Neural-network predictions for real and hypothetical materials (not calculations).

Q: What does ML-r2SCAN+U give for Ca<sub>3</sub>SmRe<sub>4</sub>O<sub>12</sub> [Pm]?
A: The transverse sound speed is 3.16 km/s.

Task: estimate the ML-r2SCAN with HSE06 band edges result for C on P's site in Cu4SiP8 [I41/a] (in the growth that favours it most) (remark: further charges may be stable).
Answer: formation energy with Fermi level at valence band top (charge 0) 2.50 eV

Q: What does ML-DFT (r2SCAN) give for LuN [Fm-3m]?
A: The mean longitudinal polar phonon is 66.9 meV.

Q: What does ML-DFT (r2SCAN) give for Ti4Ni2C [Fd-3m]?
A: The interband ε2 (0.5 eV) is 69.

Task: estimate the ML-r2SCAN shifted to the HSE06 gap result for Na2CS3 [P63mc].
Answer: onset of direct absorption at 1 per μm 3.62 eV

Q: What does ML-r2SCAN+rVV10 give for CaNb<sub>2</sub>O<sub>4</sub>(100) on a GaP(110) substrate?
A: The interface dipole is -0.66 eV.

Task: estimate the ML-DFT (r2SCAN) result for Co<sub>3</sub>ZnGa<sub>3</sub> [Pnma].
Answer: estimated band gap with spin-orbit coupling 0.00 eV

Q: What does ML-DFT (r2SCAN) give for Pr<sub>7</sub>La<sub>3</sub> [P6<sub>3</sub>mc]?
A: The bulk over shear modulus is 1.77.

Q: What does ML-DFT (r2SCAN) give for ScZn3Co3CuIr3 [Cmcm]?
A: The elastic constant (C11) is 289 GPa.

Task: estimate the ML-DFT (r2SCAN) result for MnFe<sub>2</sub>Zn [I4/mmm].
Answer: permittivity at 633 nm (ε2) 20.4

Q: What does ML-r2SCAN+rVV10 shifted to the HSE06 gap give for C<sub>9</sub>H<sub>17</sub>BrO<sub>3</sub> [P2<sub>1</sub>]?
A: The birefringence at long wavelengths is 0.037.

Task: estimate the ML-DFT (r2SCAN) result for Y<sub>6</sub>Cu<sub>2</sub>Sn<sub>7</sub> [I4/mmm].
Answer: interband ε2 (5 eV) 8.7